ML estimates for known or invented materials.

At the ML-DD-RSH-CAM level, magnesium at the indium position (Mg(In)) in In2AsP (No. 160) (remark: further charges may be stable) shows an acceptor ionization energy (0/-1) of 0.01 eV. At the ML-HSE level, molybdenum at the arsenic position (Mo(As)) in AuAsO4 (No. 15) (remark: further charges may be stable) shows an acceptor ionization energy (0/-1) of 3.43 eV.